Sn3PbS8 in R-3m, No. 166, at 300 K
functional: ML-r2SCAN+rVV10
percentage contribution of tunneling to thermal conductivity: 2.9

TlSbP2Se6 in P2_1, No. 4
functional: ML-HSE06
estimated lowest direct bandgap including spin-orbit interaction: 1.98 eV